Approximate values: calculated results with some random noise added.

The entry for Sn in place of Ga or In at the interface of In0.25Ga0.75N on GaN(0001) (2.85×10¹⁴ per cm²) records the approximate r2SCAN ΔE for solute transfer (bulk GaN → bulk In₀.₂₅Ga₀.₇₅N) as -0.28 eV.
For reference, the approximate HSE06 partition energy ΔE (in Si − in Si₀.₇₅Ge₀.₂₅) for carbon occupying germanium or silicon sites at the interface of silicon grown on (001)-oriented Si₀.₇₅Ge₀.₂₅ (1.66×10¹⁴ per cm²) (remark: the alloy is an ordered stand-in) is 0.0 eV.
Our approximate HSE06 estimate of the ΔE for solute transfer (bulk GaAs → bulk In₀.₂₅Ga₀.₇₅As) for phosphorus substituted for arsenic at the interface of In₀.₂₅Ga₀.₇₅As grown on GaAs(001) (1.56×10¹⁴ per cm²) is -0.1 eV.
The approximate r2SCAN prediction for the ΔE for solute transfer (bulk InP → bulk In₀.₅Al₀.₅As) of Mg in place of Al or In at the interface of In0.5Al0.5As on InP(001) (1.43×10¹⁴ per cm²) is about 0.03 eV.
Density functional theory with approximate HSE06 puts the ΔE for solute transfer (bulk In₀.₅Ga₀.₅As → bulk In₀.₅Al₀.₅As) for Cl_i at the In₀.₅Al₀.₅As/In₀.₅Ga₀.₅As(001) heterointerface (1.44×10¹⁴ per cm²) at -0.12 eV.
System: Si substituting for Ga or In at the In₀.₂₅Ga₀.₇₅As/GaAs(001) interface (1.56×10¹⁴ per cm²); functional: approximate r2SCAN; ΔE for solute transfer (bulk GaAs → bulk In₀.₂₅Ga₀.₇₅As): about -0.07 eV.
When an interstitial H atom at the Si₀.₅Ge₀.₅-on-Si(111) interface (1.95×10¹⁴ per cm²) (remark: the alloy is an ordered stand-in) is treated with approximate r2SCAN, the partition energy in Si₀.₅Ge₀.₅ relative to Si is about 0.0 eV.
The table lists the approximate r2SCAN ΔE for solute transfer (bulk InP → bulk In₀.₅Al₀.₅As) for Se substituting for As or P at the In₀.₅Al₀.₅As/InP(001) interface (1.43×10¹⁴ per cm²) as 0.20 eV.
Note on the O interstitial at the interface between Ge and the Si(110) substrate (1.59×10¹⁴ per cm²): partition energy ΔE_part (in Ge relative to in Si) with approximate r2SCAN is 1.69 eV.
For Te in place of Ge or Si at the interface of Si0.5Ge0.5 on Ge(001) (1.55×10¹⁴ per cm²) (remark: the alloy is an ordered stand-in), we find the approximate HSE06 partition energy in Si₀.₅Ge₀.₅ relative to Ge to be about -0.22 eV.
In this work, the ΔE for solute transfer (bulk InP → bulk In₀.₅Ga₀.₅As) for Sc substituting for Ga or In at the In₀.₅Ga₀.₅As/InP(001) interface (1.43×10¹⁴ per cm²) at the approximate HSE06 level is about 0.3 eV.
Approximate r2SCAN predicts the partition energy in Si₀.₇₅Ge₀.₂₅ relative to Si for tin substituted for germanium or silicon at the interface of Si₀.₇₅Ge₀.₂₅ grown on Si(001) (1.69×10¹⁴ per cm²) (remark: the alloy is an ordered stand-in) to be about -0.06 eV.
Approximate r2SCAN | an interstitial H atom at the Si₀.₇₅Ge₀.₂₅-on-Si(001) interface (1.69×10¹⁴ per cm²) (remark: the alloy is an ordered stand-in) | partition energy in Si₀.₇₅Ge₀.₂₅ relative to Si | about -0.03 eV
